# Machine-learning estimates for known or invented materials (not simulated directly)

[ML-r2SCAN] melt-quenched amorphous W₀.₉₁Ga₀.₀₉O₁.₁₄₆N₁.₁₄₆ (remark: a learned potential made the glass): static dielectric constant = 17.5
[ML-r2SCAN] amorphous Zr38Mg32Ta30 oxide (remark: a learned potential made the glass): static dielectric constant = 19.0
[ML-r2SCAN] melt-quenched amorphous 29.9B₂O₃-27.6Al₂O₃-23.6CaO-18.9SiO₂ (mol%) (remark: a learned potential made the glass): static dielectric constant = 6.38
[ML-r2SCAN] melt-quenched amorphous 60SiO₂-31GeO₂-9SnO₂ (mol%) (remark: a learned potential made the glass): static dielectric constant = 4.88
[ML-r2SCAN] melt-quenched amorphous Si₀.₈₃Hf₀.₁₇O₁.₄₇₉N₀.₃₄₇ (remark: a learned potential made the glass): static dielectric constant = 6.23
[ML-r2SCAN] amorphous Te58Ta42 oxide (remark: a learned potential made the glass): static dielectric constant = 21.9
[ML-r2SCAN] melt-quenched amorphous P₂O₅ (remark: a learned potential made the glass): static dielectric constant = 5.40
[ML-r2SCAN] amorphous La55Ti31Sn14 oxide (remark: a learned potential made the glass): static dielectric constant = 22.8